{"compound": "GaAlSeS2", "space_group": "Cc, No. 9", "method": "ML-DFT (r2SCAN)", "splitting between the lowest and second-lowest conduction bands [eV]": 0.42}
{"compound": "TlPb2BiO4", "space_group": "P4mm, No. 99", "method": "ML-r2SCAN+rVV10", "splitting between the lowest and second-lowest conduction bands [eV]": 0.95}
{"compound": "BaNb2V2O11", "space_group": "R-3m, No. 166", "method": "ML-DFT (r2SCAN)", "splitting between the lowest and second-lowest conduction bands [eV]": 0.10}
{"compound": "Ca2RhTaO6", "space_group": "P4mm, No. 99", "method": "ML-DFT (r2SCAN)", "splitting between the lowest and second-lowest conduction bands [eV]": 0.29}
{"compound": "LiCsSrF6", "space_group": "P312, No. 149", "method": "ML-DFT (r2SCAN)", "splitting between the lowest and second-lowest conduction bands [eV]": 1.06}
{"compound": "C16H16N2O4Mg", "space_group": "P2/c, No. 13", "method": "ML-r2SCAN+rVV10", "splitting between the lowest and second-lowest conduction bands [eV]": 0.01}
{"compound": "Tl2CdBr2Cl2", "space_group": "Ama2", "method": "ML-r2SCAN+rVV10", "splitting between the lowest and second-lowest conduction bands [eV]": 0.49}
{"compound": "KSbClF3", "space_group": "Pbca, No. 61", "method": "ML-DFT (r2SCAN)", "splitting between the lowest and second-lowest conduction bands [eV]": 0.02}
{"compound": "Yb(OH)2Cl", "space_group": "Pnma, No. 62", "method": "ML-DFT (r2SCAN)", "splitting between the lowest and second-lowest conduction bands [eV]": 0.00}
{"compound": "HgGaIO6", "space_group": "P-31c, No. 163", "method": "ML-DFT (r2SCAN)", "splitting between the lowest and second-lowest conduction bands [eV]": 2.01}
{"compound": "TlBiOS", "space_group": "P4/nmm, No. 129", "method": "ML-r2SCAN+rVV10", "splitting between the lowest and second-lowest conduction bands [eV]": 0.47}
{"compound": "LaBiSe3", "space_group": "P21/m, No. 11", "method": "ML-r2SCAN+rVV10", "splitting between the lowest and second-lowest conduction bands [eV]": 0.30}
{"compound": "Tl2U3O8(PaO3)4", "space_group": "P-1, No. 2", "method": "ML-DFT (r2SCAN)", "splitting between the lowest and second-lowest conduction bands [eV]": 0.03}
{"compound": "LiLuP4O12", "space_group": "C2/c", "method": "ML-DFT (r2SCAN)", "splitting between the lowest and second-lowest conduction bands [eV]": 0.83}
{"compound": "La2AgGaSe5", "space_group": "Cmc21, No. 36", "method": "ML-r2SCAN+rVV10", "splitting between the lowest and second-lowest conduction bands [eV]": 0.24}
{"compound": "Se12H10N2S2", "space_group": "P21, No. 4", "method": "ML-r2SCAN+rVV10", "splitting between the lowest and second-lowest conduction bands [eV]": 0.05}